Machine-learning estimates, not calculations

[ML-estimated HSE06] diamond-cubic Ge in Fd-3m, nearest-neighbor pair of Te at a Ge site and Pd at a Ge site: complex binding energy for total charge +1 = 1.01 eV